* AmTaO4 in #70: ML-DFT-r2SCAN electron effective mass 14.4 m0